| crystal | method | remark | unrelaxed work of separation [J/m²] |
|---|---|---|---|
| crystalline V$_{3}$Zr/amorphous HfO$_{2}$ interface | ML-r2SCAN | a learned potential made the glass | 3.9 |
| largely disordered SrTi/amorphous HfO$_{2}$ interface | ML-r2SCAN | a learned potential made the glass | 3.4 |
| crystalline V$_{3}$GeN$_{4}$/amorphous ZrO$_{2}$ interface | ML-r2SCAN | a learned potential made the glass | 1.7 |
| crystalline HfAuC2 on amorphous HfO2 | ML-r2SCAN | a learned potential made the glass | 2.1 |
| Pd$_{3}$Pt/amorphous HfSiO$_{4}$ interface | ML-r2SCAN | a learned potential made the glass | 0.8 |
| crystalline TiPtC$_{2}$/amorphous ZrO$_{2}$ interface, with 2 O/nm² at the interface | ML-r2SCAN | a learned potential made the glass | 3.7 |
| crystalline PtW/amorphous Al$_{2}$O$_{3}$ interface | ML-r2SCAN | a learned potential made the glass | 2.4 |
| W$_{3}$Tc/amorphous SiO$_{2}$ interface | ML-r2SCAN | a learned potential made the glass | 1.8 |